## stack with a mixed oxide of yttrium (75%) and germanium (25%) between amorphous SiO$_2$ and amorphous HfO$_2$
ML-r²SCAN results
remark: a learned potential made the glass; this method failed a lab check; the HfO2 is largely crystalline
ΔV$_{th}$: -0.306 V

## stack with a mixed oxide of sodium (75%) and bismuth (25%) between amorphous SiO$_2$ and amorphous HfO$_2$
ML-r²SCAN results
remark: a learned potential made the glass; this method failed a lab check; the HfO2 is largely crystalline
ΔV$_{th}$: -1.460 V

## amorphous SiO2/HfO2 with an oxide layer of 50% Lu and 50% Nd
ML-r²SCAN results
remark: a learned potential made the glass; this method failed a lab check; the HfO2 is largely crystalline
ΔV$_{th}$: -0.416 V

## amorphous SiO2/HfO2 with an oxide layer of 50% Ag and 50% Te
ML-r²SCAN results
remark: a learned potential made the glass; this method failed a lab check; the HfO2 is largely crystalline
ΔV$_{th}$: -0.912 V

## stack with a mixed oxide of polonium (75%) and bismuth (25%) between amorphous SiO$_2$ and amorphous HfO$_2$
ML-r²SCAN results
remark: a learned potential made the glass; this method failed a lab check; the HfO2 is largely crystalline
ΔV$_{th}$: -0.821 V

## stack with a mixed oxide of radium (50%) and indium (50%) between amorphous SiO$_2$ and amorphous HfO$_2$
ML-r²SCAN results
remark: a learned potential made the glass; this method failed a lab check; the HfO2 is largely crystalline
ΔV$_{th}$: -0.838 V

## amorphous SiO$_2$/HfO$_2$ gate stack with ZrO_x dipole layer
ML-r²SCAN results
remark: a learned potential made the glass; this method failed a lab check; the HfO2 is largely crystalline
ΔV$_{th}$: -0.091 V

## a-SiO$_2$/a-HfO$_2$ (Al oxide layer, 3.6×10¹⁴ cations cm⁻²)
ML-r²SCAN results
remark: a learned potential made the glass; this method failed a lab check; the HfO2 is largely crystalline
ΔV$_{th}$: 0.200 V

## stack with a mixed oxide of gadolinium (75%) and calcium (25%) between amorphous SiO$_2$ and amorphous HfO$_2$
ML-r²SCAN results
remark: a learned potential made the glass; this method failed a lab check; the HfO2 is largely crystalline
ΔV$_{th}$: -0.592 V

## stack with a mixed oxide of phosphorus (50%) and zirconium (50%) between amorphous SiO$_2$ and amorphous HfO$_2$
ML-r²SCAN results
remark: a learned potential made the glass; this method failed a lab check; the HfO2 is largely crystalline
ΔV$_{th}$: -0.293 V

## stack with a mixed oxide of scandium (75%) and calcium (25%) between amorphous SiO$_2$ and amorphous HfO$_2$
ML-r²SCAN results
remark: a learned potential made the glass; this method failed a lab check; the HfO2 is largely crystalline
ΔV$_{th}$: -0.333 V

## stack with a mixed oxide of molybdenum (50%) and gallium (50%) between amorphous SiO$_2$ and amorphous HfO$_2$
ML-r²SCAN results
remark: a learned potential made the glass; this method failed a lab check; the HfO2 is largely crystalline
ΔV$_{th}$: -0.017 V